Surrogate-model predictions

Interstitial ruthenium diffusion in cadmium telluride CdTe (1+ charge state) was studied in estimated HSE, where its migration barrier equals 0.79 eV.
Within estimated r²SCAN, Mo migration by the interstitial mechanism in HfSiO4 (I41/amd) (zircon-type, charge +6) is found to have a migration barrier of 1.41 eV.